Within ML-r2SCAN+rVV10 with HSE06 band edges, 1L-WSi2N4 on a Rh(111) electrode (remark: this method failed a lab check) is found to have an electron barrier of 1.37 eV. Within ML-r2SCAN+rVV10 with HSE06 band edges, 1L-Bi2Te3 on a Co(10-10) electrode (remark: this method failed a lab check) is found to have an electron barrier of -0.70 eV. 1L-SnSe2 on an AuAl2(111) electrode was studied in ML-r2SCAN+rVV10 with HSE06 band edges (remark: this method failed a lab check), where its electron barrier equals 0.07 eV. Within ML-r2SCAN+rVV10 with HSE06 band edges, 1L-WSSe (Se side down) on a Pd(111) electrode (remark: this method failed a lab check) is found to have an electron barrier of 1.27 eV. Within ML-r2SCAN+rVV10 with HSE06 band edges, 1L-BiOCl on a Zr(10-10) electrode (remark: this method failed a lab check) is found to have an electron barrier of 0.23 eV. Within ML-r2SCAN+rVV10 with HSE06 band edges, 1L-BiOCl on a graphite electrode (remark: this method failed a lab check) is found to have an electron barrier of -0.01 eV. monolayer WSSe (S side down) on Al(110) was studied in ML-r2SCAN+rVV10 with HSE06 band edges (remark: this method failed a lab check), where its electron barrier equals 0.31 eV. monolayer MoSi2N4 on TiN(100) was studied in ML-r2SCAN+rVV10 with HSE06 band edges (remark: this method failed a lab check), where its electron barrier equals -0.09 eV. Within ML-r2SCAN+rVV10 with HSE06 band edges, 1L-MoSi2N4 on a RuO2(110) electrode (remark: this method failed a lab check) is found to have an electron barrier of 1.49 eV. 1L-PtS2 on an AuAl2(111) electrode was studied in ML-r2SCAN+rVV10 with HSE06 band edges (remark: this method failed a lab check), where its electron barrier equals 1.02 eV. 1L-GaS on a NiSi2(110) electrode was studied in ML-r2SCAN+rVV10 with HSE06 band edges (remark: this method failed a lab check), where its electron barrier equals 1.08 eV. monolayer BiOCl on In(101) was studied in ML-r2SCAN+rVV10 with HSE06 band edges (remark: this method failed a lab check), where its electron barrier equals -0.31 eV.